Values estimated by a neural network for known or invented materials (not simulated directly).

Formula	Method	Remark	Total dielectric constant (electronic + ionic)
a-Zn0.39In0.33Ga0.28O1.31	ML-r²SCAN	a learned potential made the glass	13.8
amorphous Ti61Pb20P19 oxide	ML-r²SCAN	a learned potential made the glass	21.9
a-Ga0.21Ge0.04As0.17S0.58	ML-r²SCAN	a learned potential made the glass	10.2
a-Bi0.42Al0.34La0.24O1.5	ML-r²SCAN	a learned potential made the glass	18.9